Estimated by a model fitted to DFT

{"formula": "α-quartz silica", "sg": "P3221, #154", "case": "phosphorus-for-silicon substitution next to a zinc-for-silicon substitution", "xc": "ML-estimated HSE06", "binding energy (positive if they attract) (P_Si(-1) + Zn_Si(-2) → P_Si–Zn_Si(-3)) [eV]": -0.52}
{"formula": "monoclinic zirconia", "case": "migration of the C(Zr)–V(Zr) pair, net charge -4", "xc": "estimated HSE06", "migration barrier [eV]": 3.98}
{"formula": "bixbyite indium oxide", "case": "silver-for-indium substitution next to sodium in an interstitial position", "xc": "surrogate HSE06", "remark": "shallow levels aren't counted", "transition level above valence band (+1/0) [eV]": 0.78}
{"formula": "4H-silicon carbide", "case": "rhenium diffusing interstitially, net charge 0", "xc": "ML-estimated HSE06", "migration barrier [eV]": 2.22}
{"formula": "monoclinic HfO2", "sg": "P21/c", "case": "P on O's site next to Sc on Hf's site", "xc": "estimated HSE06", "binding energy (positive if they attract) (P_O(+7) + Sc_Hf(-1) → P_O–Sc_Hf(+6)) [eV]": 2.18}
{"formula": "GaN (gallium nitride)", "case": "barium-for-gallium substitution next to an indium-for-gallium substitution", "xc": "ML-predicted HSE06", "binding energy (positive if they attract) (Ba_Ga(-1) + In_Ga(0) → Ba_Ga–In_Ga(-1)) [eV]": -0.04}
{"formula": "cassiterite (tin dioxide)", "case": "nitrogen-for-oxygen substitution next to a sulfur-for-oxygen substitution", "xc": "surrogate HSE06", "binding energy (positive if they attract) (N_O(0) + S_O(+4) → N_O–S_O(+4)) [eV]": 1.64}
{"formula": "CdTe (cadmium telluride)", "case": "arsenic-for-tellurium substitution next to manganese in an interstitial position", "xc": "ML-estimated HSE06", "binding energy (positive if they attract) (As_Te(-1) + Mn_i(+1) → As_Te–Mn_i(0)) [eV]": 0.7}